Estimates from a network trained on simulations for possibly hypothetical materials (not first-principles results).

Crystal	Symmetry	Case	Functional	Remark	Result
interface between ZrNi2Si2 and InGaP2(001)	-	-	ML-r²SCAN	-	interface energy 0.59 J/m²
ZnAs2	P-3m1	(0001) surface	ML-RPBE	-	adsorption energy of O by RPBE 1.05 eV
rhombohedral Pb3S2	R-3c	-	ML-PBEsol	-	shear modulus 10.9 GPa
monoclinic lead sulfocyanate (Pb(SCN)2)	C2/c	V_S	ML-HSE06	further charges may be stable	transition level above valence band (0/-1) 2.86 eV
monolayer indium monoselenide/niobium nitride (100) interface	-	-	ML-r2SCAN+rVV10 with HSE06 band edges	this method failed a lab check	electron barrier 0.27 eV
β-Al1.5In0.25Ga0.25O3/β-Al0.75In0.25GaO3 on β-Al0.25Ga1.75O3(−201)	-	-	an ML model of a dielectric-dependent hybrid + SOC	this method failed a lab check	hole barrier from the first layer into the second -0.24 eV
cubic CuIrTiHf	F-43m	-	ML-r²SCAN	-	plasma frequency 3.45 eV
hexagonal InMnCr2	P-6m2	-	ML-r²SCAN	without LO-TO splitting	highest zone-center phonon frequency 234 cm⁻¹
cubic MoPt	Pm-3m	-	ML-r²SCAN	-	resistivity at 300 K 14.6 μΩ cm
orthorhombic Y3SbO	Cmcm	(310)-oriented surface	ML-r²SCAN	-	work function 3.21 eV
monoclinic Tb12GeSb12As3Pt12	Pm	(110)-oriented surface	ML-r²SCAN	-	surface energy 1.03 J/m²
cubic C3H3LiCdO6	P213	-	ML-r2SCAN+U+rVV10	-	mean electron effective mass 7.3 electron masses
monoclinic ScNi2Ho2	Cm	-	ML-r²SCAN	-	bulk modulus 77 GPa
tetragonal Al2Rh3Zr	P4/mmm	-	ML-r²SCAN	-	formation energy -1.06 eV per atom
rhombohedral AlIn4As5	R3m	(11-20)-oriented surface	ML-r²SCAN	-	ionization potential 5.20 eV
orthorhombic Pb3Lu5Ge	Cmc21	(310)-oriented surface	ML-r²SCAN	-	surface energy 1.07 J/m²
monoclinic PtMgSeO6	P21/m	-	ML-r²SCAN	-	formation energy -1.14 eV per atom
triclinic C15H13Br3N2O3	P-1	-	ML-r2SCAN+rVV10	without LO-TO splitting	highest zone-center phonon frequency 3199 cm⁻¹
hexagonal MoGePd	P6122	-	ML-r²SCAN	-	estimated band gap 0.00 eV
interface between TaPd3 and InAlAs2(110)	-	-	ML-r²SCAN	-	interface energy 0.53 J/m²
hexagonal As3O	P6322	-	ML-r²SCAN	-	resistivity at 300 K 40.8 μΩ cm
orthorhombic Ga3V12Ge	Pmmm	-	ML-r²SCAN	-	plasma frequency 2.23 eV
monolayer tungsten disulfide/chromium(110) interface	-	-	ML-r2SCAN+rVV10	-	unrelaxed work of separation 1.73 J/m²
trigonal Fe2YLaN4	P3121	-	ML-HSE06	-	electronic permittivity 8.6
tetragonal RhNiYGe2	P4/nmm	neutral V_Ni, Ni-rich	ML-r²SCAN	-	formation energy 1.24 eV
orthorhombic In4Rh2Hf5	Pbam	(041)-oriented surface	ML-r²SCAN	-	surface energy 1.61 J/m²
rhombohedral Co2Ge3Te3	R-3	S_Te	ML-r2SCAN with HSE06 band edges	further charges may be stable	transition level above valence band (0/-1) 1.04 eV
Nb-terminated Nb2AlC(0001) (211 MAX structure)/platinum(111) interface	-	-	ML-r2SCAN+rVV10	this method failed a lab check	work of separation 6.06 J/m²
SrIn7Mn7ThO24	P1	-	ML-r2SCANh	-	formation energy -2.16 eV per atom
interface between PdPb2 and silicon(111)	-	-	ML-r2SCAN with HSE06 band edges	this method failed a lab check	electron barrier 0.68 eV
Sr3Pd	P21/c	(110) surface	ML-r²SCAN	-	work function 2.53 eV
amorphous In12As26Se62	-	-	ML-r2SCAN with HSE06's shift	a learned potential made the glass; this method failed a lab check	estimated Tauc gap 1.49 eV